{"compound": "Be4GeN4", "space_group": "P-43m", "system": "(210) slab", "method": "ML-r2SCAN", "ionization energy [eV]": 5.4}
{"compound": "MnLiCsS2", "space_group": "I-4m2", "system": "(001) slab", "method": "ML-r2SCAN+rVV10", "ionization energy [eV]": 1.9}
{"compound": "PuMgNa2S4", "space_group": "P2/m", "system": "(100) slab", "method": "ML-r2SCAN+rVV10", "ionization energy [eV]": 5.2}
{"compound": "In2BaSe4", "space_group": "C2/m", "system": "(100) slab", "method": "ML-r2SCAN+rVV10", "ionization energy [eV]": 5.3}
{"compound": "SrS3", "space_group": "Pc", "system": "(100) slab", "method": "ML-r2SCAN+rVV10", "ionization energy [eV]": 5.0}
{"compound": "Ag2ZnGeS4", "space_group": "Pc", "system": "(010) surface", "method": "ML-r2SCAN", "ionization energy [eV]": 6.1}
{"compound": "Cs2OHBr", "space_group": "P2_1/m", "system": "(110) slab", "method": "ML-r2SCAN", "ionization energy [eV]": 4.9}
{"compound": "Sr2Li3C6O6N6F", "space_group": "P6_3/m", "system": "(10-10) slab", "method": "ML-r2SCAN", "ionization energy [eV]": 5.9}
{"compound": "Cd8SeS7", "space_group": "F-43m", "system": "(221) slab", "method": "ML-r2SCAN+rVV10", "ionization energy [eV]": 6.0}
{"compound": "Gd2O3", "space_group": "C2/m", "system": "(111) slab", "method": "ML-r2SCAN", "ionization energy [eV]": 5.8}
{"compound": "LuSeF", "space_group": "Cmcm", "system": "(010) slab", "method": "ML-r2SCAN", "ionization energy [eV]": 5.7}
{"compound": "CsAt", "space_group": "Pm-3m", "system": "(110) surface", "method": "ML-r2SCAN+rVV10", "ionization energy [eV]": 5.0}